Learned estimates of DFT results for possibly hypothetical materials (not simulated directly):

Calculations on Hg0.625Mg0.375Te/Hg0.375Mg0.625Te on CdTe(110) with ML-HSE06 with spin–orbit coupling (remark: this method failed a lab check) yield an E_v(first layer) - E_v(second layer) of 0.27 eV.